Compound  Theory  Remark  W_sep [J/m^2]
interface between Cu3Au (111) and HfO2 (110) (polar orthorhombic hafnia structure)  ML-r2SCAN+rVV10  this method failed a lab check  1.31